Compound, Space group, Case, Method, Result
ScLa2As2, P-6, (21-30) slab, ML-r²SCAN+rVV10, surface energy 1.12 J/m^2
Lu2O7Se2, Pba2, at 300 K, ML-r²SCAN+rVV10, κL (isotopically pure) 2.01 W m-1 K-1
W2K2O7, P21/c, -, ML-hybrid DFT (HSE06), ion-clamped dielectric constant 3.64
Hf3Ca4O10, I4/mmm, -, ML-DFT (r2SCAN), ε_elec from r2SCAN 3.88